Output of a DFT surrogate for possibly hypothetical materials (not calculations).

We ran ML-r²SCAN on CoOsNi2 (Fm-3m) and found that its predicted band gap is 0.00 eV.
We ran ML-r2SCANh on rhombohedral HgMgS₂ (R3m) and found that its predicted band gap is 1.76 eV.